| Formula | Symmetry | Method | Remark | Result |
|---|---|---|---|---|
| monoclinic LiPS₄ | No. 15 | ML-r2SCAN and r2SCAN+rVV10 | - | optical permittivity ε_opt 4.5 |
| orthorhombic Nb₂P | No. 60 | ML-DFT (r2SCAN) | without LO-TO splitting | ω_max(Γ) 411 cm^-1 |